crystal  symmetry  theory  volume [Å³ per atom]
tetragonal Pt₇AgSb₂  I4/mmm, no. 139  ML-DFT (r2SCAN)  17.9
orthorhombic Al₃Ag₂Pt₃Au₈  Cmm2, no. 35  ML-DFT (r2SCAN)  16.6
Y3BiIr4Se12  P-1  ML-r2SCAN+rVV10  22.7
hexagonal Co₆ZnIn₅  P6̄m2, no. 187  ML-DFT (r2SCAN)  15.9